Machine-learning estimates, not calculations

* alpha-gallium nitride, complex formed by an interstitial cobalt atom and a gallium-site vacancy: surrogate DFT-HSE06 (remark: shallow levels aren't counted) ε(−1/−2) − Ev 2.7 eV